Estimates from a network trained on simulations (not simulated directly).

According to ML-r2SCAN + SOC, Ge2TcO6 [Pbcn] has a valence spin splitting of 0.0 meV.